Surrogate-model predictions for real and hypothetical materials.

| crystal | symmetry | theory | formation energy from the elements [eV/atom] |
|---|---|---|---|
| cubic CaLaPdCo | #216 | ML-DFT-r2SCAN | -0.3 |
| Ce4O4F3Cl | Amm2 | ML-r2SCAN+rVV10 | -3.9 |
| tetragonal Th₂V | #140 | ML-DFT-r2SCAN | 0.1 |
| monoclinic K₆Se₂S | #15 | ML-DFT-r2SCAN | -1.3 |